Throughout this document, values are a machine-learned model's estimates of what the named functional would produce, not calculations or measurements. Some random noise has been added.

For Sb on the Si sublattice at the junction of Ir and Si(001) (remark: an idealized interface), the bulk-to-interface segregation energy at the ML-predicted DFT (r2SCAN) level of theory is -1.54 eV.
We consider the interface between Ag(001) and Ta-terminated Ta2B(001) containing 1.2e15 atoms/cm² of Cl (remark: this method has passed no lab check, and failed one on pairs that react), for which the ML-predicted r2SCAN+rVV10 work of adhesion (energy per area to part the interface into relaxed surfaces, leaving the impurity where the energy is lower) is about 0.5 J/m2.
Entry for α-Ge containing one Zn atom in an interstitial position attached to a vacancy whose nearest neighbours include three Ga (remark: all defects neutral): ML-predicted hybrid DFT (HSE06) interstitial trapping energy = about 3.68 eV.
The ML-predicted hybrid DFT (HSE06) prediction for the Eb (positive if bound) for neutral defects of an In-on-Si substitution next to a Cr-on-Si substitution in zincblende SiGe (alloy with ordered site occupancy) is 0.5 eV.
Within ML-predicted DFT (r2SCAN), the bulk-to-interface segregation energy for the Co interstitial at the buried interface of Cr-covered SiGe(110) (remark: an idealized interface) comes to -2.4 eV.
What does ML-predicted DFT (r2SCAN) give for the dopant segregation energy (positive if the dopant prefers the semiconductor interior to every interface site) of the TiC/Si(111) heterointerface hosting C on the Si sublattice (remark: an idealized interface)? -1.1 eV.
Note on a pair made of a hafnium interstitial and a zirconium interstitial in cubic BAs (F-43m): E_b for neutral defects (energy released on pairing) with ML-predicted hybrid DFT (HSE06) is about 1.96 eV.
